ML-r2SCAN+rVV10 with HSE06 band edges predicts that the orthorhombic PtGe2 (101)/orthorhombic InGaN2 (010) [wurtzite (10-10)] contact (remark: this method failed a lab check) has an electron barrier of 0.06 eV.
ML-r2SCAN with HSE06 band edges predicts that Ta2Co on CdTe(001) (remark: this method failed a lab check) has an electron barrier of 0.56 eV.
ML-r2SCAN+rVV10 predicts that the (10-14) surface plane of KSbTe2 (R-3m) has an ionization energy of 4.49 eV.
ML-r²SCAN predicts that Ti3GaIr2Ru6 (Cmcm) has a bulk modulus of 269 GPa.
ML-r²SCAN predicts that the (110) surface plane of Be4SiN4 (Pmm2) has an ionization energy of 5.64 eV.
ML-r²SCAN predicts that K2LiRhF6 (Fm-3m) has a hole mass of 10.1 m_e.
ML-r²SCAN predicts that Ba2HfAgHgF11 (P-31c) has an energy of formation of -3.29 eV/atom.
ML-r2SCAN+U predicts that SnMo(TiO4)2 (C2/m) has a mean electron mass of 2.16 m_e.
ML-PBE0 gives C on O's site in GeO2 (P3121) (remark: further charges may be stable) a transition level above valence band (+1/0) of 3.41 eV.
ML-r2SCAN+rVV10 with HSE06 band edges gives tetragonal RbN3 (100) with an ilmenite-type CaSnO3 (0001) overlayer a valence offset (film less substrate) of -0.48 eV.
an ML model of the study of adsorption in HSE06 (starting from r2SCAN's structures) gives the (0001) surface plane of Ti8N5 (R-3m) an adsorption energy of H by HSE06 of -1.42 eV.
ML-r²SCAN predicts that the (010) surface plane of Bi10As14O35 (P1) has a surface energy of 0.29 J/m2.
ML-r²SCAN gives KGdO2 (I4_1/amd) (remark: without LO-TO splitting) a top optical phonon of 427 cm-1.
ML-r2SCAN+rVV10 gives Ba3ZnIn3 (P312) a mean linear thermal expansion at 300 K of 17.8 ppm/K.
ML-r²SCAN predicts that the (20-1) surface plane of Y2PtGa3 (Cm) has an adsorption energy of H by r2SCAN of -0.39 eV.
ML-r2SCAN+rVV10 with HSE06 band edges predicts that germanium incorporated on the arsenic sublattice in arsenic selenide (As2Se3) (P2_1/c) (remark: further charges may be stable) has a transition level above valence band (+1/0) of 0.72 eV.
ML-r²SCAN predicts that a dilute Y impurity in molybdenum (Mo) (Im-3m) has a heat of solution from its element of 1.68 eV.
ML-r2SCAN on a learned potential's paths predicts that diffusion of interstitial indium in GaInP2 (I-42d) (ion charge: 3, path: the easiest) has a migration barrier of 0.79 eV.
ML-r²SCAN predicts that a neutral oxygen vacancy defect in Tl7In9O24 (P-1) (oxygen chemical potential at its upper limit) has a defect formation energy of 1.28 eV.
ML-HSE06 predicts that the (102) surface plane of NaY2Al3Hf2O12 (I4_1/acd) (from the bulk band edges) has an ionization energy of 7.21 eV.
ML-r2SCAN with HSE06 band edges gives MnSi/ZnS (001) (remark: this method failed a lab check) an electron barrier of 1.44 eV.
ML-r2SCAN+rVV10 gives Pmc21 ScAlN2(100) [wurtzite (11-20)] on Pnnm FeAs2(010) (remark: this method failed a lab check) a work of separation of 1.40 J/m².
ML-r²SCAN gives CsCa7W8O31F (P1) a hole mass of 14.8 m_e.
ML-r²SCAN predicts that Dy2Mn2In (P4/mbm) has a plasma frequency of 2.56 eV.
ML-HSE06, on the structure from HSEsol predicts that Ac2Zr4O11 (P21) has an electronic permittivity in HSE06 of 4.13.
ML-r²SCAN gives the (021) surface of Mg2V2O7 (C2/m) (from the bulk band edges) an ionization energy of 8.64 eV.
ML-r2SCAN+rVV10 gives Li5Sn2P6 (Pbam) a hole mass of 0.69 m_e.
ML-r²SCAN predicts that the (100) surface of MgTcB4 (Cmmm) has a work function of 4.56 eV.
ML-r2SCAN on a learned potential's paths predicts that aluminum vacancy diffusion in CaAuAl3 (I4mm) (path: the easiest) has a migration barrier of 0.68 eV.
ML-HSE06 predicts that TaAs4O8F (P4mm) (remark: without LO-TO splitting) has a top optical phonon of 962 cm-1.
ML-r2SCAN+D3 gives amorphous Sb18As26Ga6Se42Te8 (remark: a learned potential made the glass) an estimated gap without tail states of 1.43 eV.
ML-r2SCAN+rVV10 predicts that the (11-3) surface plane of iron triantimonide (FeSb3) (P2_1/c) has a work function of 4.57 eV.